MgS (space group Pm-3n), (111) surface; ML-r2SCAN+rVV10; ionization potential: 6.14 eV
Rb2ScAl9C2Te12 (space group P-4m2), (112) face; ML-r2SCAN; ionization potential: 5.18 eV
barium nickel vanadate (BaNi2V2O8) (space group R-3), (10-17) face; ML-r2SCAN+U; ionization potential: 6.85 eV
Bi2SrSe4 (space group Fd-3m), (100) surface; ML-r2SCAN+rVV10; ionization potential: 5.24 eV
Cs2Ge3Te4 (space group P-3), (0001) face; ML-r2SCAN+rVV10; ionization potential: 3.38 eV
barium hydride nitride (Ba2NH) (space group R-3m), (10-11) face; ML-r2SCAN; ionization potential: 2.17 eV
Ra3Cr2S6 (space group R-3c), (0001) face; ML-r2SCAN+rVV10; ionization potential: 3.63 eV
C2H12O4S (space group P2_1/c), (102) face; ML-r2SCAN; ionization potential: 5.61 eV
Gd2Zr2O7 (space group Fd-3m), (110) surface; ML-r2SCAN; ionization potential: 5.53 eV
CdZnSbAs (space group P2_1/c), (10-2) face; ML-r2SCAN; ionization potential: 4.52 eV
HgZn4CaTe6 (space group P-42_1m), (101) face; ML-r2SCAN+rVV10; ionization potential: 5.38 eV
EuBeBr4 (space group I4_1/a), (103) face; ML-r2SCAN; ionization potential: 4.12 eV